{"formula": "Ir2 Rh1 V1 (031) surface", "sg": "Ama2", "xc": "ML-RPBE", "adsorption energy of atomic hydrogen at the GGA-RPBE level [eV]": -0.58}
{"formula": "B6 Ni2 Ti3 (131) surface", "sg": "Cmmm", "xc": "an ML model of the study of adsorption in HSE06+D4 (starting from r2SCAN's structures)", "adsorption energy E_ads of CO calculated using HSE06 with the D4 dispersion correction [eV]": -2.26}
{"formula": "Li3V4O12", "sg": "P1", "case": "(11-1) surface", "xc": "an ML model of the study of adsorption in HSE06 (starting from r2SCAN's structures)", "NH3 adsorption energy (HSE06) [eV]": -1.31}
{"formula": "Au2 Ni1 Pd2 Rh2 (001) surface", "sg": "Pnma", "xc": "ML-r2SCAN", "adsorption energy E_ads of F at the r2SCAN level [eV]": 0.75}
{"formula": "Cd1 Ni1 S2 (001) surface", "sg": "I-42d", "xc": "an ML model of the study of adsorption in HSE06+D4 (starting from r2SCAN+rVV10's structures)", "adsorption energy E_ads of CO calculated using HSE06 with the D4 dispersion correction [eV]": -0.51}
{"formula": "Ca1 Cr3 Li4 O12 (110) surface", "sg": "I-4", "xc": "an ML model of the study of adsorption in HSE06 (starting from r2SCAN's structures)", "ΔE_F* (HSE06) [eV]": 1.68}
{"formula": "Co5 Sn1 Te2 (001) surface", "sg": "I4/mmm", "xc": "ML-RPBE", "adsorption energy of atomic hydrogen at the GGA-RPBE level [eV]": 0.32}
{"formula": "Ir3 La2 Mn1 (01-15) surface", "sg": "R-3m", "xc": "ML-RPBE", "adsorption energy of atomic hydrogen at the GGA-RPBE level [eV]": -0.74}
{"formula": "C1 W1 (10-10) surface", "sg": "P-6m2", "xc": "an ML model of the study of adsorption in HSE06+D4 (starting from r2SCAN's structures)", "chlorine adsorption energy E_ads at the HSE06-D4 level [eV]": -2.37}
{"formula": "Co4 Cu4 Fe1 (301) surface", "sg": "I4/mmm", "xc": "ML-RPBE", "adsorption energy of atomic oxygen at the GGA-RPBE level [eV]": -0.04}
{"formula": "P1 Rh1 (210) surface", "sg": "Pnma", "xc": "ML-RPBE", "adsorption energy of atomic hydrogen at the GGA-RPBE level [eV]": -0.18}
{"formula": "Pd13 V3 (013) surface", "sg": "Amm2", "xc": "ML-BEEF-vdW, on RPBE's structures", "E_ads(H) from BEEF-vdW [eV]": -0.43}